These calculated values have been blurred a little, so none is exact

approximate DFT-HSE06 gives La on Hf's site next to N on O's site in monoclinic HfO2 (space group P21/c) (remark: La_Hf–N_O(+5) may not be converged; La_Hf–N_O(+4) may not be converged; the host may rearrange around La_Hf–N_O(+4)) a (+5/+4) charge transition level above the VBM of -0.32 eV.
approximate DFT-HSE06 predicts that Mg(Hf) in ordered Hf0.5Zr0.5O2 (space group Pc) (ordered alloy structure) (remark: the host may rearrange around Mg_Hf(0)) has a (0/−1) charge transition level above the VBM of 0.77 eV.
approximate DFT-HSE06 predicts that the Sn(Zn)–H(i) complex in ZnO (remark: Sn_Zn–H_i(+3) is lower with its parts further apart) has a (+3/+1) charge transition level above the VBM of 1.68 eV.
approximate DFT-HSE06 predicts that the Zn(Al)–V(O) complex in alpha-Al2O3 has a (0/−1) charge transition level above the VBM of 4.34 eV.